PdBi₂/monolayer ZrS₃ was studied in ML-r2SCAN+rVV10, where its work per unit area to rigidly separate the interface equals 0.36 J m⁻².
ZrN (100)/monolayer GaS was studied in ML-r2SCAN+rVV10, where its work per unit area to rigidly separate the interface equals 1.45 J m⁻².
monolayer GeS on Pb(111) was studied in ML-r2SCAN+rVV10, where its work per unit area to rigidly separate the interface equals 0.45 J m⁻².
monolayer Sb2Te3 on NbC(100) was studied in ML-r2SCAN+rVV10, where its work per unit area to rigidly separate the interface equals 0.68 J m⁻².
AuAl₂ (111)/monolayer phosphorene was studied in ML-r2SCAN+rVV10, where its work per unit area to rigidly separate the interface equals 1.03 J m⁻².
Within ML-r2SCAN+rVV10, CuZn (110)/monolayer Bi₂Se₃ is found to have a work per unit area to rigidly separate the interface of 1.03 J m⁻².
Within ML-r2SCAN+rVV10, monolayer WSe2 on In(101) is found to have a work per unit area to rigidly separate the interface of 0.39 J m⁻².
Ni (100)/monolayer HfS₂ was studied in ML-r2SCAN+rVV10, where its work per unit area to rigidly separate the interface equals 1.76 J m⁻².
Within ML-r2SCAN+rVV10, As (011̄2)/monolayer MoSi₂N₄ is found to have a work per unit area to rigidly separate the interface of 0.32 J m⁻².
Rh (110)/monolayer Sb₂Te₃ was studied in ML-r2SCAN+rVV10, where its work per unit area to rigidly separate the interface equals 3.36 J m⁻².
Within ML-r2SCAN+rVV10, monolayer PtTe2 on Ru(10-10) is found to have a work per unit area to rigidly separate the interface of 2.34 J m⁻².
monolayer InSe on NbC(100) was studied in ML-r2SCAN+rVV10, where its work per unit area to rigidly separate the interface equals 0.53 J m⁻².
As (0001)/monolayer ZrSe₃ was studied in ML-r2SCAN+rVV10, where its work per unit area to rigidly separate the interface equals 0.35 J m⁻².
monolayer PtSe2 on Y(10-10) was studied in ML-r2SCAN+rVV10, where its work per unit area to rigidly separate the interface equals 4.31 J m⁻².
CuZn (110)/monolayer ZrNCl was studied in ML-r2SCAN+rVV10, where its work per unit area to rigidly separate the interface equals 0.28 J m⁻².
Ti (0001)/monolayer ZrNCl was studied in ML-r2SCAN+rVV10, where its work per unit area to rigidly separate the interface equals 1.57 J m⁻².
Within ML-r2SCAN+rVV10, monolayer phosphorene on Cu(110) is found to have a work per unit area to rigidly separate the interface of 1.67 J m⁻².
1T-TaS₂/monolayer GeS was studied in ML-r2SCAN+rVV10, where its work per unit area to rigidly separate the interface equals 0.33 J m⁻².
Within ML-r2SCAN+rVV10, monolayer SnSe2 on RuAl(110) is found to have a work per unit area to rigidly separate the interface of 4.93 J m⁻².
Within ML-r2SCAN+rVV10, Ti (0001)/monolayer MoS₂ is found to have a work per unit area to rigidly separate the interface of 2.98 J m⁻².
monolayer antimonene on Ru(10-10) was studied in ML-r2SCAN+rVV10, where its work per unit area to rigidly separate the interface equals 3.65 J m⁻².
monolayer BiOCl on graphite was studied in ML-r2SCAN+rVV10, where its work per unit area to rigidly separate the interface equals 0.25 J m⁻².
TiS₂/monolayer WS₂ was studied in ML-r2SCAN+rVV10, where its work per unit area to rigidly separate the interface equals 0.28 J m⁻².
TaSe₂/monolayer SnSe₂ was studied in ML-r2SCAN+rVV10, where its work per unit area to rigidly separate the interface equals 0.24 J m⁻².